# Estimates from a network trained on simulations for real and hypothetical materials (not simulated directly)

ML-r2SCAN+U shifted to the HSE06 gap run on Cs1 O7 P2 V1 [P2_1/c] finished: direct absorption coefficient at 589 nm = 0.0 per μm
ML-r2SCAN+rVV10 shifted to the HSE06 gap run on B1 Br10 Cl28 Tl35 [R-3c] finished: direct absorption coefficient at 589 nm = 0.0 per μm
ML-r2SCAN+rVV10 shifted to the HSE06 gap run on Cl1 F2 H10 O8 P1 [P4/mmm] finished: direct absorption coefficient at 589 nm = 0.0 per μm
ML-r2SCAN+rVV10 shifted to the HSE06 gap run on C5H10F2N2 [C2/c] finished: direct absorption coefficient at 589 nm = 0.0 per μm